Task: estimate the ML-r²SCAN+rVV10 with HSE06 band edges result for SiC(11−20) (4H type) with a Cr(110) overlayer.
Answer: Ec − EF at the interface 1.35 eV

Task: estimate the ML-r²SCAN+rVV10 with HSE06 band edges result for Nb(110) on Si2N2O(110) (sinoite structure).
Answer: Ec − EF at the interface 3.62 eV

Q: What does ML-r²SCAN+rVV10 with HSE06 band edges give for Bi(0001) on Li-ended LiAlO2(101) (γ-LiAlO2 structure)?
A: The Ec − EF at the interface is 3.41 eV.

Task: estimate the ML-r²SCAN+rVV10 with HSE06 band edges result for fluorite-structured PbF2(111) with a Rh(001) overlayer.
Answer: Ec − EF at the interface 2.75 eV

Q: What does ML-r²SCAN+rVV10 with HSE06 band edges give for C(110) (diamond type) with a Ru(0001) overlayer?
A: The Ec − EF at the interface is 4.21 eV.

Task: estimate the ML-r²SCAN+rVV10 with HSE06 band edges result for K-ended cubic perovskite-structured KMgF3(001) with a Mo(110) overlayer.
Answer: Ec − EF at the interface 5.24 eV

Task: estimate the ML-r²SCAN+rVV10 with HSE06 band edges result for rock salt-structured CaO(001) with a Pt3Sn(111) overlayer.
Answer: Ec − EF at the interface 3.01 eV

Task: estimate the ML-r²SCAN+rVV10 with HSE06 band edges result for TiO2(001) (brookite type) with a Pt(001) overlayer.
Answer: Ec − EF at the interface 1.12 eV

Q: What does ML-r²SCAN+rVV10 with HSE06 band edges give for Na(110) on Hf-ended SrHfO3(101) (orthorhombic perovskite structure)?
A: The Ec − EF at the interface is 1.03 eV.

Q: What does ML-r²SCAN+rVV10 with HSE06 band edges give for Sn-ended orthorhombic perovskite-structured SrSnO3(010) with a Zn(0001) overlayer?
A: The Ec − EF at the interface is 0.75 eV.

Task: estimate the ML-r²SCAN+rVV10 with HSE06 band edges result for NiAl(110) on Ta3N5(011) (pseudobrookite structure).
Answer: Ec − EF at the interface 0.17 eV

Q: What does ML-r²SCAN+rVV10 with HSE06 band edges give for scheelite-structured HfGeO4(001) with a Ru(0001) overlayer?
A: The Ec − EF at the interface is 2.24 eV.

Q: What does ML-r²SCAN+rVV10 with HSE06 band edges give for orthorhombic perovskite-structured YAlO3(100) with a Pb(111) overlayer?
A: The Ec − EF at the interface is 3.14 eV.

Task: estimate the ML-r²SCAN+rVV10 with HSE06 band edges result for orthorhombic perovskite-structured NaTaO3(001) with a Hf(0001) overlayer.
Answer: Ec − EF at the interface -0.02 eV

Q: What does ML-r²SCAN+rVV10 with HSE06 band edges give for K-ended cubic perovskite-structured KMgF3(001) with an Ag(001) overlayer?
A: The Ec − EF at the interface is 5.30 eV.

Q: What does ML-r²SCAN+rVV10 with HSE06 band edges give for fluorite-structured CeO2(110) with an Au(111) overlayer?
A: The Ec − EF at the interface is 1.52 eV.

Q: What does ML-r²SCAN+rVV10 with HSE06 band edges give for β-NaFeO2-structured MgSiN2(010) with a CuZn(110) overlayer?
A: The Ec − EF at the interface is 2.99 eV.

Task: estimate the ML-r²SCAN+rVV10 with HSE06 band edges result for litharge-structured SnO(001) with an Au(111) overlayer.
Answer: Ec − EF at the interface -0.30 eV

Task: estimate the ML-r²SCAN+rVV10 with HSE06 band edges result for Co(0001) on SrO-ended SrTiO3(001) (cubic perovskite structure).
Answer: Ec − EF at the interface 0.72 eV

Q: What does ML-r²SCAN+rVV10 with HSE06 band edges give for BaO-ended cubic perovskite-structured BaTiO3(001) with a Re(0001) overlayer?
A: The Ec − EF at the interface is 1.98 eV.

Task: estimate the ML-r²SCAN+rVV10 with HSE06 band edges result for β-NaFeO2-structured LiGaO2(010) with a W(110) overlayer.
Answer: Ec − EF at the interface 1.05 eV

Q: What does ML-r²SCAN+rVV10 with HSE06 band edges give for Au(001) on NaF(110) (rock salt structure)?
A: The Ec − EF at the interface is 4.48 eV.

Task: estimate the ML-r²SCAN+rVV10 with HSE06 band edges result for Ca-ended orthorhombic perovskite-structured CaZrO3(010) with a Cr(110) overlayer.
Answer: Ec − EF at the interface 1.34 eV

Q: What does ML-r²SCAN+rVV10 with HSE06 band edges give for fluorite-structured SrF2(111) with a Sb(0001) overlayer?
A: The Ec − EF at the interface is 4.14 eV.